Surrogate-model predictions

| crystal | theory | remark | work of separation [J/m²] |
|---|---|---|---|
| WC(10-10)/Ca4P2O(001) interface | ML-predicted r2SCAN+rVV10 | this method failed a lab check: work of separation | 1.2 |
| Mg(10-11)/Ti2InN(0001) interface | ML-predicted r2SCAN+rVV10 | - | 2.7 |
| V8N(100)/ZrMo2(110) interface | ML-predicted r2SCAN+rVV10 | - | 5 |
| Cd(0001)–La-terminated La2SiO5(010) interface | ML-predicted r2SCAN+rVV10 | this method failed a lab check: a work of adhesion's change between two substrates | 0.6 |
| Os(0001)–Si-terminated Ti3SiC2(0001) interface | ML-predicted r2SCAN+rVV10 | this method has passed no lab check, and failed one on pairs that react | 4.6 |
| P-3m1 Ti2O(10-10) on R-3c AlF3(01-12) | ML-predicted r2SCAN+rVV10 | this method failed a lab check: work of separation | 1.4 |
| LiPd(0001)/Ta2B(001) interface | ML-predicted r2SCAN+rVV10 | - | 4.3 |
| P42/mnm ZnF2(101) on I4/mmm Sr4P2O(101) | ML-predicted r2SCAN+rVV10 | - | 1.6 |